crystal; space group; theory; surface energy σ [J/m^2]
(212) tetragonal InHf3 surface; #123; ML-r²SCAN+rVV10; 2.06
(20-3) monoclinic TeI surface; #12; ML-r²SCAN+rVV10; 0.17